A fitted model's guesses for possibly hypothetical materials (not calculations):

Within ML-DFT (r2SCAN), the V2TiC(10-11) surface (R-3m, #166) is found to have a work function Φ of 3.62 eV.
The (011) surface of MgAu3Al (Pmmm) was studied in ML-DFT (r2SCAN), where its work function Φ equals 4.39 eV.
the Ti3MoN4(31-2) surface (C2/m, #12) was studied in ML-DFT (r2SCAN), where its work function Φ equals 2.94 eV.
the Mn2Fe5Sn(102) surface (P4/mmm, #123) was studied in ML-DFT (r2SCAN), where its work function Φ equals 4.20 eV.
The (10-17) surface of Y2SnTe (R-3m) was studied in ML-r²SCAN+rVV10, where its work function Φ equals 4.09 eV.
Within ML-DFT (r2SCAN), the CaCoSn(30-32) surface (P-62m, #189) is found to have a work function Φ of 3.41 eV.
Within ML-DFT (r2SCAN), the Ti2AlPd(10-11) surface (P6_3/mmc, #194) is found to have a work function Φ of 3.96 eV.
Within ML-DFT (r2SCAN), the ScNiAl9(0001) surface (P6_3/mmc, #194) is found to have a work function Φ of 4.16 eV.
Within ML-DFT (r2SCAN), the VGe2(20-21) surface (P6_3/mmc, #194) is found to have a work function Φ of 4.40 eV.
the Hf2TaTi3(11-20) surface (P-3m1, #164) was studied in ML-DFT (r2SCAN), where its work function Φ equals 4.35 eV.
Within ML-DFT-PBEsol, the Ho2Zr17In2N16(110) surface (Imm2, #44) is found to have a work function Φ of 2.93 eV.
the ScNi2As2(001) surface (P4/nmm, #129) was studied in ML-DFT (r2SCAN), where its work function Φ equals 4.62 eV.
Within ML-DFT (r2SCAN), the LaMn6Ge6(011) surface (Amm2, #38) is found to have a work function Φ of 4.16 eV.
the VMn3Co4(110) surface (I4/mmm, #139) was studied in ML-DFT (r2SCAN), where its work function Φ equals 4.19 eV.
Within ML-DFT-PBEsol, the (101) surface of La2FeGe (P21/c) is found to have a work function Φ of 2.71 eV.
Within ML-DFT (r2SCAN), the (101) surface of MgRh2Ga3 (P-42m) is found to have a work function Φ of 4.06 eV.